crystal, symmetry, method, estimated VBM–CBM gap [eV]
Ca2Zn4Ga3In, Imm2, ML-r²SCAN, 0.00
ZnPdScO4, C2/c, ML-r²SCAN, 0.43